The numbers that follow are not calculations or measurements: all are machine-learned estimates of what the specified method would give. Some random noise has been added.

Modelling an interface between Ni3Ge and Si(111) containing one Sn atom in place of a host Si atom (remark: an idealized interface) with surrogate r2SCAN, one finds that the dopant segregation energy (positive if the dopant prefers the semiconductor interior to every interface site) is -0.12 eV.
The binding energy (separated minus paired, all defects neutral) for a complex of one Ti atom in an interstitial position and a single As vacancy at nearest-neighbour separation in zinc-blende GaAs, according to surrogate HSE06, is 2.3 eV.
For the work of separation (relaxed separated slabs minus the joined interface, per unit area, with the impurity on its preferred side) for a film of Al(111) on MoSi2(001) (molybdenum disilicide structure) with Cl impurities at 4.9e14 cm⁻² at the interface (remark: this method has passed no lab check, and failed one on pairs that react), the surrogate r2SCAN+rVV10 value is 0.6 J/m2.
Estimated pair binding energy for a complex of substitutional Te on the Sb site and interstitial Ru at nearest-neighbour separation in GaSb (remark: all defects neutral) (surrogate HSE06): 0.26 eV.
Evaluating the dopant segregation energy (best interface site relative to the semiconductor interior, negative if the interface is preferred) for a single P atom replacing Si at the interface of Yb on Si(110) (remark: an idealized interface) with surrogate r2SCAN gives about -1.5 eV.
Surrogate HSE06 | SiGe, ordered as zinc blende (the real alloy is random) containing interstitial C and one P atom in place of a host Ge atom as nearest neighbours (remark: all defects neutral) | pair binding energy | 1.79 eV
Note that the surrogate HSE06 neutral-interstitial binding energy for the vacancy-dopant cluster Al3V in silicon after capturing the Zn_i defect is 2.70 eV.
